Machine-learning estimates, not calculations

According to surrogate r2SCAN+rVV10, the α-Ti₂Se(010)/body-centered tetragonal In(110) interface has an ideal work of separation of 2.06 J/m^2.

At the surrogate r2SCAN+rVV10 level, the hexagonal Zr(101̄0)/orthorhombic CoGe₂(201) interface shows an ideal work of separation of 3.76 J/m^2.

At the surrogate r2SCAN+rVV10 level, Pm-3m LaPd3(110) on Fm-3m YB12(110) shows an ideal work of separation of 3.34 J/m^2.

According to surrogate r2SCAN+rVV10, the cubic LuPd(100)/cubic HfB₁₂(100) interface has an ideal work of separation of 4.31 J/m^2.

At the surrogate r2SCAN+rVV10 level, the bcc Li(110)/antifluorite Li₂O(111) interface (remark: this method failed a lab check: work of separation) shows an ideal work of separation of 0.38 J/m^2.

According to surrogate r2SCAN+rVV10, P-3m1 Sb2Te(0001) on Cmcm Al2TiO5(011) (remark: this method failed a lab check: work of separation) has an ideal work of separation of 0.2 J/m^2.

At the surrogate r2SCAN+rVV10 level, Pm-3m YAg(111) on P63/m AcCl3(10-10) (remark: this method failed a lab check: work of separation) shows an ideal work of separation of 0.61 J/m^2.

According to surrogate r2SCAN+rVV10, I-43m Pd16S7(110) on F-43m TaRuSb(110) (remark: this method failed a lab check: work of separation) has an ideal work of separation of 3.06 J/m^2.

According to surrogate r2SCAN+rVV10, P21/c NdSe2(100) on Fm-3m Li2O(111) has an ideal work of separation of 0.41 J/m^2.

At the surrogate r2SCAN+rVV10 level, the orthorhombic Ta₅B₆(111)/CsCl-type ThTe(110) interface shows an ideal work of separation of 2.73 J/m^2.

At the surrogate r2SCAN+rVV10 level, Sr(001)/TiAl-terminated antiperovskite-type Ti₃AlN(001) (remark: this method has passed no lab check, and failed one on pairs that react) shows an ideal work of separation of 1.2 J/m^2.

At the surrogate r2SCAN+rVV10 level, the CsCl-type TbZn(100)/ZrSi2-type HfGe₂(010) interface shows an ideal work of separation of 2.96 J/m^2.

At the surrogate r2SCAN+rVV10 level, the tetragonal Nb₄N₅(001)/trigonal CdAs₂O₆(101̄0) interface (remark: this method failed a lab check: work of separation) shows an ideal work of separation of 3.17 J/m^2.

According to surrogate r2SCAN+rVV10, the cubic YB₁₂(100)/cubic Xe(111) interface (remark: this method failed a lab check: work of separation) has an ideal work of separation of 0.22 J/m^2.

At the surrogate r2SCAN+rVV10 level, Fd-3m ZrW2(100) on P4/mbm Nb3Si2(100) shows an ideal work of separation of 4.45 J/m^2.

At the surrogate r2SCAN+rVV10 level, Al(111)/GeO₂(110) (rutile type) (remark: this method failed a lab check: a work of adhesion's change between two substrates) shows an ideal work of separation of 1.46 J/m^2.

At the surrogate r2SCAN+rVV10 level, Pm-3m TmAu(110) on Pm-3m YAg(110) shows an ideal work of separation of 2.32 J/m^2.

According to surrogate r2SCAN+rVV10, Fe(110)/orthorhombic perovskite-type LaScO₃(001) (remark: this method failed a lab check: a work of adhesion's change between two substrates) has an ideal work of separation of 1.75 J/m^2.

At the surrogate r2SCAN+rVV10 level, the hexagonal CuAlO₂(112̄0)/orthorhombic AlGaN₂(100) [wurtzite (11-20)] interface shows an ideal work of separation of 2.05 J/m^2.

According to surrogate r2SCAN+rVV10, the hexagonal Zr₅Al₃C(101̄0)/hexagonal CuAlO₂(101̄0) interface (remark: this method failed a lab check: work of separation) has an ideal work of separation of 1.65 J/m^2.

At the surrogate r2SCAN+rVV10 level, P63/mmc Co(0001) on P-3m1 Co2AlSi2(0001) shows an ideal work of separation of 3.73 J/m^2.

According to surrogate r2SCAN+rVV10, the tetragonal WO₃(001)/orthorhombic Na₂PtO₂(001) interface has an ideal work of separation of 0.64 J/m^2.

According to surrogate r2SCAN+rVV10, the tetragonal Ba₂HfS₄(110)/trigonal CuScS₂(112̄0) interface has an ideal work of separation of 0.83 J/m^2.

At the surrogate r2SCAN+rVV10 level, the trigonal Ti₆O(101̄0)/cubic Mo₃Si(100) interface shows an ideal work of separation of 4.88 J/m^2.